- In0.0625Al0.5Ga0.4375As/AlAs on a (110) GaAs0.25P0.75 substrate: ML-HSE06 + spin-orbit coupling (remark: this method failed a lab check) ΔE_v (In0.0625Al0.5Ga0.4375As relative to AlAs) 0.4 eV
- In0.5625Al0.0625Ga0.375As/In0.0625Al0.9375As on AlAs0.6875Sb0.3125(001): ML-HSE06 + spin-orbit coupling (remark: this method failed a lab check) ΔE_v (In0.5625Al0.0625Ga0.375As relative to In0.0625Al0.9375As) 0.4 eV
- Ga0.6875In0.3125As/Ga0.5625In0.4375P on a (001) GaAs substrate: ML-HSE06 + spin-orbit coupling (remark: this method failed a lab check) ΔE_v (In0.3125Ga0.6875As relative to In0.4375Ga0.5625P) 0.6 eV
- In0.5Ga0.5As0.9375Sb0.0625/Al0.375Ga0.625P0.5Sb0.5 on a (001) Si0.03Ge0.97 substrate: ML-HSE06 + spin-orbit coupling (remark: this method failed a lab check) ΔE_v (In0.5Ga0.5As0.9375Sb0.0625 relative to Al0.375Ga0.625P0.5Sb0.5) 0.0 eV
- Ge/Si0.78125Ge0.125Sn0.09375 on In0.125Al0.8125Ga0.0625As0.0625P0.9375(001): ML-HSE06 + spin-orbit coupling (remark: this method failed a lab check) ΔE_v (Ge relative to Si0.78125Ge0.125Sn0.09375) 0.5 eV
- In0.875Ga0.125As0.625P0.375/ZnS0.4375Te0.5625 on InP(001): ML-HSE06 + spin-orbit coupling (remark: this method failed a lab check) ΔE_v (In0.875Ga0.125As0.625P0.375 relative to ZnS0.4375Te0.5625) 0.2 eV
- Ga0.0625Al0.9375P/Sn0.0625Si0.9375 on a (110) GaAs substrate: ML-HSE06 + spin-orbit coupling (remark: this method failed a lab check) ΔE_v (Al0.9375Ga0.0625P relative to Si0.9375Sn0.0625) -0.9 eV
- In0.5Ga0.5As/In0.3125Al0.6875As0.3125P0.6875 on InP(001): ML-HSE06 + spin-orbit coupling (remark: this method failed a lab check) ΔE_v (In0.5Ga0.5As relative to In0.3125Al0.6875As0.3125P0.6875) 0.4 eV